Surrogate-model predictions

compound, theory, remark, ideal work of separation (W_sep) [J m-2]
tetragonal MnGa (001)/orthorhombic RuP2 (101) junction, ML-estimated r2SCAN+rVV10, this method failed a lab check: work of separation, 3.4
orthorhombic antiperovskite Sr3SiO (100)/rhombohedral BaTiO3 (11-20) junction, ML-estimated r2SCAN+rVV10, -, 0.96
I4/mmm TiAl3(101) on Fddd RuAl2(111), ML-estimated r2SCAN+rVV10, this method failed a lab check: work of separation, 3.26
tetragonal MoO2 (100)/cubic PtAl (110) junction, ML-estimated r2SCAN+rVV10, -, 1.93
P21/c Sr2B2O5(100) on P21/c Ca3WO6(001), ML-estimated r2SCAN+rVV10, -, 1.08
P213 RhSi(110) on Fm-3m RbBr(100), ML-estimated r2SCAN+rVV10, this method failed a lab check: work of separation, 0.31
orthorhombic YGe3 (010)/monoclinic Sb2AsS2 (20-1) junction, ML-estimated r2SCAN+rVV10, this method failed a lab check: work of separation, 1.57
tetragonal WSi2 (101)/L10 NbIr (100) junction, ML-estimated r2SCAN+rVV10, -, 4.69